Neural-network predictions for known or invented materials

1. GaPO4 (gallium(III) phosphate) in Cmcm, orthorhombic, Cl incorporated on the O sublattice: ML-HSE (remark: further charges may be stable) transition level above valence band (+1/0) 4.6 eV
2. Tb3ONSe2 in C2/m, monoclinic, F incorporated on the O sublattice: ML-HSE (remark: further charges may be stable; 4f levels left out) transition level above valence band (+1/0) 2.9 eV